# Estimates from a network trained on simulations for known or invented materials (not first-principles results)

| Formula | Space group | Functional | Electron-phonon resistivity at 300 K [micro-ohm cm] |
|---|---|---|---|
| MgAgZn4 | F-43m | ML-DFT-r2SCAN | 11 |
| Pt₃Sn₂Ga₂Al | P1̄ | ML-DFT-r2SCAN | 16 |
| SiP (silicon monophosphide) | I4mm | ML-DFT-r2SCAN | 8 |
| Ga₆Fe₂Cu | Immm | ML-DFT-PBEsol | 56 |
| Au₅LaGe₂ | Immm | ML-DFT-r2SCAN | 44 |
| ordered Hf₀.₅Ti₁.₅C | Amm2 | ML-DFT-r2SCAN | 27 |
| V₆TlN₄ | R3̄m | ML-DFT-r2SCAN | 63 |
| LaSn₂Sb₃Pt₆ | Fm3̄m | ML-DFT-r2SCAN | 55 |